Estimated by a model fitted to DFT

Formula  Functional  Remark  Work per unit area to separate the interface into two free surfaces [J/m2]
P6_3/mmc titanium silicon carbide (0001)/R-3m RbTbSe2(0001) interface  ML-estimated r²SCAN+rVV10  this method failed a lab check: work of separation  0.57